Estimates, from a fitted model

For each compound: ML-estimated mean atomic volume [Å³/atom]; ML-estimated thermal conductivity λ [W/(m K)]; ML-estimated bulk modulus B [GPa]; ML-estimated Debye temperature [kelvins]
FeHfNbO6 [P42/mnm] is 11.53, 3.89, 190, 510
Mg2CoRh5Ge0.06Si1.94 is 13.64, 19.2, 180, 375
Ca3Cu4Sn4 is 21.5, 29.9, 62, 288
Ba3Ga2P6H6O17.28S0.72 is 13.30, 1.61, 44, 332
KBa2O is 50.8, 10.8, 9, 107
NaTa3S4 is 17.89, 7.2, 100, 278
Na3Hg9AsS6O19 is 16.52, 1.00, 43, 212
IrH5C6O3F3 is 11.60, 1.72, 11, 227
ErZnO3 is 12.35, 5.0, 160, 409
Tm2SnAl2S8 is 21.8, 1.00, 58, 295
LiCoSO4F is 11.07, 2.46, 60, 472
Na2YMnH7 is 10.80, 2.64, 41, 461
hexagonal SrN2W [P63/mmc] is 12.72, 14.9, 200, 462
hexagonal Pr4Se3NCl3 [P63mc] is 24.7, 1.05, 57, 227
Ag0.84Sb0.16 is 18.26, 38.4, 80, 187
Cs0.98Rb0.02NO3 is 18.52, 1.03, 16, 172
SmNiSn3 is 22.5, 19.7, 79, 235
NbNiTe5 is 25.8, 18.4, 43, 183
Se0.2Te1.8AuI is 30.4, 0.56, 37, 138
H2Pt is 7.98, 33.1, 140, 277
K2FeH2SF5 is 15.03, 1.29, 30, 289
LiH5Cd3P3OCl7 is 19.34, 0.73, 18, 205
PbGaNO4 is 14.47, 1.37, 42, 241
Cu5S4Br2O12 is 14.46, 1.33, 37, 275
Ce2PdY4 is 30.7, 0.86, 40, 172
Eu2BeGe2Se6O is 24.4, 1.13, 43, 216
Rb2HfMo3O12 is 17.67, 1.90, 32, 249
monoclinic Ti3AsH10NO5 [P21/c] is 9.73, 2.56, 34, 402
Ga0.97Al0.03Sb is 28.5, 16.6, 56, 272
Li2CuBi is 17.02, 20.2, 47, 238
NdAgH9I2O7 is 13.03, 0.87, 30, 223
TmNiAs is 17.44, 5.4, 110, 319